Surrogate-model predictions

2H-AlN, La–Ta defect pair ($\mathrm{La_{Al}}$–$\mathrm{Ta_{Al}}$); ML-estimated hybrid DFT (HSE06); binding energy ($\mathrm{La_{Al}}$[0] + $\mathrm{Ta_{Al}}$[2+] -> ($\mathrm{La_{Al}}$-$\mathrm{Ta_{Al}}$)[2+], energy released on pairing): 0.26 eV